Compound & Symmetry & Method & Remark & Result \\
\hline
largely disordered ZrLu on an amorphous hafnium silicate substrate & - & ML-r²SCAN & a learned potential made the glass & unrelaxed work of separation 3.76 J/m^2 \\
KTlSiSeS2 & C2/m & ML-r2SCAN+rVV10 & - & ΔH_f -0.95 eV atom⁻¹ \\